At the ML-r²SCAN level, CaPd in Pm-3m (remark: without LO-TO splitting) shows a maximum zone-center phonon frequency (no LO-TO splitting) of 162 cm^-1.

According to ML-r2SCAN+rVV10, amorphous Hf97Ta3 oxide (remark: a learned potential made the glass) has a mass density of 9.51 g cm⁻³.

At the ML-HSE level, monoclinic Ca$_3$MgSnTe$_5$ in Pm shows an optical permittivity ε$_{opt}$ of 8.3.

At the ML-r2SCAN+rVV10 level, PdS(100) [P4$_2$/m] covered by TiSi$_2$(010) [Cmcm] (remark: this method failed a lab check) shows an ideal work of separation of 2.57 J m-2.